# Surrogate-model predictions for possibly hypothetical materials

CeY3S6 (No. 11), cerium–yttrium anti-site defect pair, charge: 0 by ML-DFT-r2SCAN -> formation energy of a pair of neighbouring anti-site defects 0.29 eV
BaLa3Cu4Bi4 (C2/m) by ML-r2SCAN+rVV10 -> formation energy from the elements -0.71 eV/atom